SrIn₂P₂(0001) (P6₃/mmc)/MoSe₂(0001) (P6₃/mmc) heterojunction by ML-r²SCAN+rVV10 with HSE06 band edges → VBM of the film relative to the substrate 0.69 eV
KLuS₂(0001) (R3̄m)/Ba₂ZnN₂(001) (I4/mmm) heterojunction, fit 2 by ML-r²SCAN+rVV10 with HSE06 band edges → VBM of the film relative to the substrate -1.45 eV
Pnma SrHfO3(101) on I41/a BaWO4(001) by ML-r²SCAN+rVV10 with HSE06 band edges → VBM of the film relative to the substrate 1.51 eV
P4/nmm BaHBr(101) on P42/mnm MnF2(100) by ML-r²SCAN+rVV10 with HSE06 band edges → VBM of the film relative to the substrate 0.57 eV
Pnma PbBr2(100) on Aem2 Bi2TeO5(100) by ML-r²SCAN+rVV10 with HSE06 band edges → VBM of the film relative to the substrate -0.48 eV
Ia-3 Lu2O3(110) on Pca21 HfO2(110), fit 3 by ML-r²SCAN+rVV10 with HSE06 band edges → VBM of the film relative to the substrate -0.02 eV
AlGaAs₂(100) (P4̄m2) [zincblende (110)]/Ar(100) (Fm3̄m) heterojunction by ML-r²SCAN+rVV10 with HSE06 band edges → VBM of the film relative to the substrate 5.64 eV
BN(110) (F4̄3m)/Ba₂ZnO₃(001) (C2/c) heterojunction by ML-r²SCAN+rVV10 with HSE06 band edges → VBM of the film relative to the substrate 0.17 eV